Surrogate-model predictions

When a ScAl<sub>3</sub>(111)/V<sub>2</sub>C(110) junction is calculated with ML-predicted r2SCAN+rVV10, the work of separation is 3.49 J/m².

We ran ML-predicted r2SCAN+rVV10 on a Bi(0001)/YP(100) junction and found that its work of separation is 0.59 J/m².

When Im-3m W(110) on P4/mmm Ba2Nb5O9(001) is calculated with ML-predicted r2SCAN+rVV10, the work of separation is 1.95 J/m².

We ran ML-predicted r2SCAN+rVV10 on I41/amd Zr9S2(001) on Pm-3m RbCaF3(100) (remark: this method failed a lab check: work of separation) and found that its work of separation is 0.93 J/m².

We ran ML-predicted r2SCAN+rVV10 on a PaIr<sub>3</sub>(110)/HfGe<sub>2</sub>(010) junction and found that its work of separation is 4.14 J/m².

When a NbAs(101)/NaBr(100) junction is calculated with ML-predicted r2SCAN+rVV10 (remark: this method failed a lab check: work of separation), the work of separation is 0.35 J/m².

When a ScSi(111)/Ag<sub>2</sub>ZnSnS<sub>4</sub>(103) junction is calculated with ML-predicted r2SCAN+rVV10 (remark: this method failed a lab check: work of separation), the work of separation is 1.73 J/m².

We ran ML-predicted r2SCAN+rVV10 on Fm-3m Pb(100) on P-6m2 WN(0001) and found that its work of separation is 2.76 J/m².

When a Nb(110)/Pd<sub>16</sub>S<sub>7</sub>(110) junction is calculated with ML-predicted r2SCAN+rVV10, the work of separation is 4.16 J/m².

We ran ML-predicted r2SCAN+rVV10 on a Cu<sub>3</sub>Sn(021)/GeS(100) junction (remark: this method failed a lab check: work of separation) and found that its work of separation is 0.77 J/m².

We ran ML-predicted r2SCAN+rVV10 on a W<sub>5</sub>Si<sub>3</sub>(100)/Nb<sub>2</sub>C(100) junction and found that its work of separation is 3.31 J/m².

When a LaTe(100)/Mo<sub>2</sub>GaC(10-12) junction is calculated with ML-predicted r2SCAN+rVV10, the work of separation is 2.02 J/m².

When Nb(110) on TaC(001) is calculated with ML-predicted r2SCAN+rVV10 (remark: this method has passed no lab check, and failed one on pairs that react), the work of separation is 3.7 J/m².

We ran ML-predicted r2SCAN+rVV10 on Cu<sub>3</sub>Au(111) on V<sub>2</sub>C(110) (remark: this method has passed no lab check, and failed one on pairs that react) and found that its work of separation is 3.31 J/m².

We ran ML-predicted r2SCAN+rVV10 on a Pt(111)/AlInP<sub>2</sub>(100) [zincblende (110)] junction (remark: this method failed a lab check: work of separation) and found that its work of separation is 3.21 J/m².

When P63/mmc V2AlC(0001) on R-3m Sb(0001) is calculated with ML-predicted r2SCAN+rVV10, the work of separation is 2.06 J/m².

When a TaIr<sub>3</sub>(100)/CsPbCl<sub>3</sub>(110) junction is calculated with ML-predicted r2SCAN+rVV10 (remark: this method failed a lab check: work of separation), the work of separation is 1.04 J/m².

When P63/mcm Nb5N6(0001) on Pm-3m VRh3(100) is calculated with ML-predicted r2SCAN+rVV10, the work of separation is 2.73 J/m².

When a ZnP<sub>2</sub>(001)/c-BN(100) junction is calculated with ML-predicted r2SCAN+rVV10, the work of separation is 1.38 J/m².

When a SnSe<sub>2</sub>(0001)/SrZnO<sub>2</sub>(001) junction is calculated with ML-predicted r2SCAN+rVV10, the work of separation is 0.52 J/m².

When a Pt(111)/TaIr<sub>3</sub>(110) junction is calculated with ML-predicted r2SCAN+rVV10, the work of separation is 5 J/m².

We ran ML-predicted r2SCAN+rVV10 on a MgAg(111)/rhombohedral MoS<sub>2</sub>(0001) junction (remark: this method failed a lab check: work of separation) and found that its work of separation is 0.88 J/m².

When an Ag<sub>2</sub>F(01-11)/Mg<sub>2</sub>Si(110) junction is calculated with ML-predicted r2SCAN+rVV10 (remark: this method failed a lab check: work of separation), the work of separation is 2.43 J/m².

We ran ML-predicted r2SCAN+rVV10 on an Ag(100)/LiPb(10-11) junction and found that its work of separation is 1.36 J/m².

When an YNi<sub>2</sub>(111)/LuRh<sub>2</sub>(111) junction is calculated with ML-predicted r2SCAN+rVV10, the work of separation is 4.83 J/m².

When an YB<sub>12</sub>(100)/Ho<sub>2</sub>O<sub>3</sub>(100) junction is calculated with ML-predicted r2SCAN+rVV10 (remark: this method failed a lab check: work of separation), the work of separation is 1.47 J/m².

We ran ML-predicted r2SCAN+rVV10 on a tetragonal MoO<sub>2</sub>(100)/TiH<sub>2</sub>(101) junction and found that its work of separation is 2.48 J/m².

When a CoGe<sub>2</sub>(111)/AlP(100) junction is calculated with ML-predicted r2SCAN+rVV10 (remark: this method failed a lab check: work of separation), the work of separation is 1.53 J/m².

When a W<sub>5</sub>Si<sub>3</sub>(100)/RbCaF<sub>3</sub>(100) junction is calculated with ML-predicted r2SCAN+rVV10 (remark: this method failed a lab check: work of separation), the work of separation is 0.83 J/m².

When Fddd TiSi2(111) on Fm-3m SnTe(111) is calculated with ML-predicted r2SCAN+rVV10 (remark: this method failed a lab check: work of separation), the work of separation is 0.8 J/m².

When Fe(110) on PbF<sub>2</sub>(110) is calculated with ML-predicted r2SCAN+rVV10 (remark: this method failed a lab check: a work of adhesion's change between two substrates), the work of separation is 1.01 J/m².

We ran ML-predicted r2SCAN+rVV10 on a Ba<sub>2</sub>ZnO<sub>3</sub>(001)/Ga<sub>2</sub>Te<sub>5</sub>(121) junction and found that its work of separation is 1.12 J/m².